Calculated results with some random noise added

| Formula | Space group | System | Method | Remark | Result |
|---|---|---|---|---|---|
| diamond cubic Si | Fd-3m | Au on Si's site next to Ge on Si's site | approximate HSE06 | - | E_bind (> 0 is attractive) for Au_Si× + Ge_Si× → (Au_Si-Ge_Si)× 0.37 eV |
| alpha-quartz silica | P3₂21, trigonal | complex of a Si-site vacancy and the Li interstitial (V_Si–Liᵢ) | approximate HSE06 | the host may rearrange around v_Si–Li_i(-1); the host may rearrange around v_Si(-2) | E_bind (> 0 is attractive) for V_Si′′ + Liᵢ• → (V_Si-Liᵢ)′ 3.94 eV |
| InGaZnO₄ (IGZO) | P2/m, monoclinic | complex of Hf substituting for In and W substituting for In (Hf_In–W_In), an ordered alloy | approximate HSE06 | - | E_bind (> 0 is attractive) for Fermi level at the conduction band minimum -0.09 eV |
| 2H-MoS2 | P63/mmc | W on Mo's site next to a vacancy of Mo | approximate HSE06 | - | E_bind (> 0 is attractive) for W_Mo× + V_Mo′ → (W_Mo-V_Mo)′ 0.08 eV |